Machine-learning estimates, not calculations

At the ML-HSE06 level, a P–Cu defect pair (P_Al–Cu_Al) in alpha-Al2O3 (R-3c) (remark: shallow levels aren't counted) shows a (2−/4−) defect level below the bottom of the conduction band of 1.36 eV.